Surrogate-model predictions

| formula | case | functional | remark | 0/-1 level below the conduction band minimum [eV] |
|---|---|---|---|---|
| 4H-SiC | Be-on-Si substitution and N at an interstitial site side by side | surrogate HSE06 | shallow levels aren't counted | 1.73 |